Machine-learning estimates, not calculations

ML-estimated r2SCAN+rVV10 predicts that Sn(100) on PbO(001) (litharge structure) (remark: this method failed a lab check: a work of adhesion's change between two substrates) has a W_sep of 0.39 J/m².
ML-estimated r2SCAN+rVV10 gives V3Sn (100)/Pt2Ge (10-10) a W_sep of 4.08 J/m².
ML-estimated r2SCAN+rVV10 gives YGa2 (0001)/TiSi2 (010) (Cmcm) a W_sep of 3.12 J/m².
ML-estimated r2SCAN+rVV10 gives Cu2HgGeS4 (001)/Cu2CdSnS4 (001) a W_sep of 0.53 J/m².
ML-estimated r2SCAN+rVV10 predicts that Mg3Nb6O11 (0001)/Cu2O (111) has a W_sep of 1.58 J/m².
ML-estimated r2SCAN+rVV10 gives MgTa2O6 (100)/SnTe (100) a W_sep of 0.56 J/m².
ML-estimated r2SCAN+rVV10 predicts that tetragonal YSi2 (101)/CuSbS2 (001) (remark: this method failed a lab check: work of separation) has a W_sep of 1.41 J/m².
ML-estimated r2SCAN+rVV10 gives CoSi2 (111)/hexagonal ZnS (10-10) [4H polytype] (remark: this method failed a lab check: work of separation) a W_sep of 1.13 J/m².
ML-estimated r2SCAN+rVV10 predicts that BaTe3 (001)/Ag2ZnSnS4 (001) has a W_sep of 0.4 J/m².
ML-estimated r2SCAN+rVV10 predicts that LaRh (010)/Cu3TaS4 (110) (remark: this method failed a lab check: work of separation) has a W_sep of 1.43 J/m².
ML-estimated r2SCAN+rVV10 gives B6P (01-12)/GaAs (110) a W_sep of 1.67 J/m².
ML-estimated r2SCAN+rVV10 gives Cu (111)/InGaO3 (0001) (remark: this method failed a lab check: work of separation) a W_sep of 1.12 J/m².
ML-estimated r2SCAN+rVV10 gives Nb3Au (111)/YOF (0001) (remark: this method failed a lab check: work of separation) a W_sep of 1.03 J/m².
ML-estimated r2SCAN+rVV10 gives Pb(001) on ReO3(110) (rhenium trioxide structure) (remark: this method has passed no lab check, and failed one on pairs that react) a W_sep of 0.55 J/m².
ML-estimated r2SCAN+rVV10 predicts that Pm-3m LaB6(111) on Pmmn TaNi3(001) has a W_sep of 3.1 J/m².
ML-estimated r2SCAN+rVV10 gives RuB2 (110)/BaO2 (001) (remark: this method failed a lab check: work of separation) a W_sep of 2.88 J/m².